Machine-learned estimates follow: all values approximate what the named method would give, and none is a calculation or measurement. Some random noise has been added.

System: the 1NN complex of substitutional Zr with one Ca atom in place of a host Ge atom in Ge (Fd-3m); functional: surrogate HSE06; binding energy (cost of moving the two defects far apart, all species neutral): 2.5 eV.
Density functional theory with surrogate HSE06 puts the binding energy of the added interstitial for a vacancy decorated with one Ga on adjacent substitutional sites in germanium after capturing the Na_i defect (remark: all defects neutral) at 1.7 eV.
The surrogate HSE06 functional places the complex binding energy (sum of the two neutral formation energies minus that of the neutral pair) for the Na_i defect in the first coordination shell of the Na-on-Ca substitution in fluorite CaF2 at 7.3 eV.
The surrogate HSE06 number for the association energy (energy released on pairing, with all species neutral) of an extra H atom on the monolayer and one F atom in place of a host S atom in adjacent positions in the monolayer MoS2 lattice is 1.48 eV.
Checked the surrogate HSE06 defect-pair binding energy for a pair of adjacent defects in germanium comprising one vanadium atom in an interstitial position and Re at a site normally held by Ge (remark: all defects neutral) and got about 2.7 eV.
For Ca substituting for Si and the Zn_i defect side by side in SiGe, ordered as zinc blende (the real alloy is random), the neutral binding energy (referenced to the two isolated neutral defects, positive if pairing is favoured) at the surrogate HSE06 level of theory is 2.8 eV.
Question: For an interstitial W atom added to a vacancy whose nearest neighbours include three Mg in Ge (remark: all defects neutral), what is the incremental interstitial binding energy in surrogate HSE06? Answer: 1.9 eV.
With exchange and correlation described by surrogate r2SCAN+rVV10, the relaxed adhesion energy (work per area to split the interface, minimized over which surface keeps the impurity) for the interface between Os(0001) and B-ended aluminium diboride-type NbB2(0001) containing H at 0.44 monolayer coverage (remark: this method has passed no lab check, and failed one on pairs that react) is 2.8 J/m².
Note that the surrogate r2SCAN dopant segregation energy (positive if the dopant prefers the semiconductor interior to every interface site) for C at a site normally held by Si at the junction of Y and Si(110) (remark: an idealized interface) is -0.75 eV.
